Task: estimate the ML-r²SCAN+rVV10 result for Au1 Bi1 S2 (P3m1) (T = 300 K).
Answer: isotope-pure lattice thermal conductivity (LTC) 1.57 W/mK

Task: estimate the ML-r²SCAN+U result for LuMnO3 (Pnma) (at 300 K).
Answer: isotope-pure lattice thermal conductivity (LTC) 4.4 W/mK

Q: What does ML-r2SCAN give for K1 Mg1 O4 Sn1 Tl1 (R3c)?
A: The lattice contribution to the thermal conductivity at room temperature (directional average, single isotope per element, r2SCAN + BTE) is 1.79 W/mK.

Q: What does ML-r²SCAN+U give for F6 Ga1 Mn1 V1 (P312) (T = 300 K)?
A: The isotope-pure lattice thermal conductivity (LTC) is 2.58 W/mK.

Q: What does ML-r²SCAN+rVV10 give for Al2 Ge1 Si1 Te6 (R3)?
A: The lattice contribution to the thermal conductivity at room temperature (directional average, single isotope per element, r2SCAN + BTE) is 1.94 W/mK.

Q: What does ML-r2SCAN give for Mg1 Mn1 S5 Sc2 (P2₁)?
A: The lattice contribution to the thermal conductivity at room temperature (directional average, single isotope per element, r2SCAN + BTE) is 3.07 W/mK.

Q: What does ML-r2SCAN give for Na4 S1 Se3 (P3m1) (T = 300 K)?
A: The isotope-pure lattice thermal conductivity (LTC) is 1.07 W/mK.

Task: estimate the ML-r2SCAN result for Al1 In3 P4 (I-42m).
Answer: lattice contribution to the thermal conductivity at room temperature (directional average, single isotope per element, r2SCAN + BTE) 34 W/mK

Task: estimate the ML-r2SCAN result for Cu4 La3 O24 Sc1 Se3 Te1 (P4₂nm) (T = 300 K).
Answer: isotope-pure lattice thermal conductivity (LTC) 1.89 W/mK

Q: What does ML-r2SCAN give for K5 Nb1 O5 (P-1) (T = 300 K)?
A: The isotope-pure lattice thermal conductivity (LTC) is 1.22 W/mK.

Task: estimate the ML-r2SCAN result for Al6 Mg4 O12 Se1 (I-43m).
Answer: lattice contribution to the thermal conductivity at room temperature (directional average, single isotope per element, r2SCAN + BTE) 15.4 W/mK

Q: What does ML-r2SCAN give for Mg5BeSiGe2P8 (P21) (at 300 K)?
A: The isotope-pure lattice thermal conductivity (LTC) is 16.0 W/mK.